Surrogate-model predictions (not simulated directly).

compound & space group & case & method & remark & result \\
\hline
Hf$_{5}$TaC$_{6}$ & C2/m, monoclinic & neutral missing carbon atom (VC), C-rich & ML-r²SCAN & - & ΔM$_{net}$ 0.01 Bohr magnetons \\
AlGaN2 & P-4b2 & O on N's site, in the growth that favours it most & ML-r2SCAN with HSE06 band edges & further charges may be stable & charge-state 0 formation energy (E$_{F}$ at the VB maximum) 2.38 eV \\